amorphous Si0.54Mg0.25Al0.16B0.05O1.645
functional: ML-r2SCAN+rVV10
remark: a learned potential made the glass
Young's modulus (Y): 83 GPa

SiGe (100) with an YNi3 overlayer
functional: ML-r2SCAN with HSE06 band edges
remark: this method failed a lab check
ΦBn: 0.42 eV

Ca2 Co12 Mn4 Ni3 Pt3(11-20) surface in R3m, rhombohedral
functional: ML-r2SCAN meta-GGA
surface energy per unit area: 1.77 J/m²

Al2 Hg1 Sb4 Si1(211) surface in I422, tetragonal
functional: ML-r2SCAN meta-GGA
surface energy per unit area: 0.47 J/m²

Ba1 Ge1 Ni2(0001) surface in R-3m, rhombohedral
functional: ML-r2SCAN meta-GGA
workfunction: 1.86 eV

In0.1875Al0.8125P/MgS on InP(001)
functional: ML-HSE06 + spin-orbit coupling
remark: this method failed a lab check
Ec(MgS) - Ec(In0.1875Al0.8125P): 0.67 eV

trigonal MgI2 (01-11)/cubic C (111) interface
functional: ML-r2SCAN+rVV10
remark: this method failed a lab check
ideal work of separation: 1.15 J/m²

Al1 Ru5 Si2 Ti2(110) surface in P4/mbm, tetragonal
functional: ML-r2SCAN meta-GGA
E_ads of H2O (r2SCAN): -0.84 eV

CaCu on amorphous HfO2
functional: ML-r2SCAN meta-GGA
remark: a learned potential made the glass
unrelaxed Wad: 2.58 J/m²

Ag5 Be2 Rh1 S10 Sn2 in I-4, tetragonal, temperature: 300
functional: ML-r2SCAN meta-GGA
κL (avg., isotopically pure, 300 K, r2SCAN-BTE): 0.68 W/m-K

Hg1 La1 Rb1 S3 in Cmcm, orthorhombic
functional: ML-r2SCAN+rVV10
valence-band hole effective mass: 1.65 m0

β-Al1.25In0.5Ga0.25O3/β-AlIn0.5Ga0.5O3 on β-Al0.5Ga1.5O3(001)
functional: an ML model of a dielectric-dependent hybrid + spin-orbit coupling
remark: this method failed a lab check
Ev(β-Al1.25In0.5Ga0.25O3) - Ev(β-AlIn0.5Ga0.5O3): -0.15 eV